* In₃N (P6₃22): ML-DFT (r2SCAN) vibrational contribution to the free energy at 600 K -187 meV atom⁻¹
* copper diiodide (C2/m): ML-r²SCAN+rVV10 vibrational contribution to the free energy at 600 K -256 meV atom⁻¹
* Ga8SbAs7 (F-43m): ML-r²SCAN+rVV10 vibrational contribution to the free energy at 600 K -151 meV atom⁻¹
* CaGeS₂ (R3): ML-DFT (r2SCAN) vibrational contribution to the free energy at 600 K -148 meV atom⁻¹
* Ti₃Sb₂S₄ (C2/m): ML-DFT (r2SCAN) vibrational contribution to the free energy at 600 K -130 meV atom⁻¹
* GaSiP (R3m): ML-DFT (r2SCAN) vibrational contribution to the free energy at 600 K -84 meV atom⁻¹
* SnSi₂As₄ (P4̄2m): ML-DFT (r2SCAN) vibrational contribution to the free energy at 600 K -142 meV atom⁻¹
* Ca₃HfCo₈Ge₈ (Pmmm): ML-DFT (r2SCAN) vibrational contribution to the free energy at 600 K -134 meV atom⁻¹
* MgCa₂S₃ (Imm2): ML-DFT (r2SCAN) vibrational contribution to the free energy at 600 K -119 meV atom⁻¹
* pyrochlore Er₂Pt₂O₇: ML-DFT (r2SCAN) vibrational contribution to the free energy at 600 K -42 meV atom⁻¹
* MgAl₂SiO₆ (Amm2): ML-DFT (r2SCAN) vibrational contribution to the free energy at 600 K 15 meV atom⁻¹
* SnSr2 (Fd-3m): ML-DFT (r2SCAN) vibrational contribution to the free energy at 600 K -249 meV atom⁻¹